Q: What does ML-r2SCAN meta-GGA give for Mo6Co5Sn (Cmmm)?
A: The lowest free-carrier plasma energy is 2.73 eV.

Task: estimate the ML-r2SCAN meta-GGA result for Ta2HfIn (P4/mmm).
Answer: L* (CIELAB colour) 78.2

Task: estimate the ML-r2SCAN+rVV10 result for SbPS3 (Pnma).
Answer: estimated smallest direct gap including spin–orbit coupling (SOC) 1.38 eV

Q: What does ML-r2SCAN+SOC give for LiLaSbH (P4/nmm)?
A: The spin-splitting parameter α of the conduction band is 0.0000 eV Å.

Task: estimate the ML-r2SCAN meta-GGA result for Sc6Ga2Ag5Sn2 (P-6m2).
Answer: imaginary part of the dielectric function at 633 nm 18.9

Task: estimate the ML-r2SCAN+rVV10 result for ScB2 (11-20) covered by CuAu (001), lattice match 4.
Answer: work function of CuAu minus that of ScB2 0.69 eV

Q: What does ML-r2SCAN meta-GGA give for Sr2ScRuO6 (Fm-3m) (at T = 300 K)?
A: The frequency below which phonons contribute 50% of κL is 118 cm⁻¹.

Task: estimate the ML-r2SCAN+rVV10 and r2SCAN result for MgAs2S4 (C2/m).
Answer: mean LO phonon frequency ωLO 32.4 meV

Task: estimate the ML-r2SCAN meta-GGA result for Zn4Ni3BMo4 (P2/m).
Answer: Debye temperature θD 441 K

Q: What does ML-r2SCAN meta-GGA give for Sr2Cu3Ga2 (Fmm2)?
A: The maximum ρλ over the transport axes is 33.2 ×10⁻¹⁶ Ω m².

Q: What does ML-r2SCAN meta-GGA give for Ir2AuSn4 (R-3m)?
A: The Im ε_inter at ħω = 2 eV is 14.8.

Task: estimate the ML-r2SCAN meta-GGA result for Pd14CuGa (Amm2).
Answer: vm 2.31 km/s

Q: What does ML-r2SCAN shifted to the HSE06 gap give for CsPF6 (P42/mcm)?
A: The refractive index n in the crystallographic c direction at λ = 589 nm is 1.38.

Q: What does ML-r2SCAN+rVV10 give for PtP2S6 (R3) (at T = 300 K)?
A: The median group velocity of heat-carrying phonons is 2.76 km/s.

Q: What does ML-r2SCAN+U give for CaNiW2O8 (Cmmm)?
A: The Poisson's coefficient ν is 0.301.

Q: What does ML-r2SCAN meta-GGA give for B2RhIr2 (C2/m)?
A: The L* (CIELAB colour) is 78.4.

Task: estimate the ML-r2SCAN+rVV10 result for Be (0001) on diamond-structured C (110) (remark: this method failed a lab check).
Answer: Young–Dupré contact angle 22 °

Q: What does ML-r2SCAN meta-GGA give for BaHgF5 (Imma)?
A: The net magnetization is 0.001 μB per atom.

Q: What does ML-r2SCAN meta-GGA give for CaAuHf (P63/mmc)?
A: The Im ε_inter at ħω = 5 eV is 6.10.

Task: estimate the ML-r2SCAN meta-GGA result for Ca2Mg4Sc3Cu4Ag (Amm2).
Answer: 550 nm reflectance 62.5 %

Task: estimate the ML-r2SCAN+rVV10 result for La2Ni15SnTe6 (I4/mmm).
Answer: magnetic polarization J 0.021 T

Q: What does ML-r2SCAN meta-GGA give for Hf2BiAs (R3m)?
A: The lowest free-carrier plasma energy is 1.01 eV.

Q: What does ML-r2SCAN meta-GGA give for Ba4Pd3Ga (Pmm2)?
A: The 550 nm reflectance is 44.0 %.

Q: What does ML-r2SCAN+U give for Cs2AgCr3Cl12 (R-3m)?
A: The electron eff. mass (ab plane) is 3.6 mₑ.